| Crystal | Method | Valence band step from TaON to IrF₃ [eV] |
|---|---|---|
| rhombohedral iridium trifluoride (011̄2)/monoclinic tantalum oxynitride (100) interface | ML-r2SCAN+rVV10 with HSE06 band edges | 1.05 |